Estimated by a model fitted to DFT

zinc-blende GaAs in F-43m, Ti on Ga's site next to a vacancy of As / surrogate HSE06 (remark: shallow levels aren't counted) / transition level above valence band (-1/-2) 1.31 eV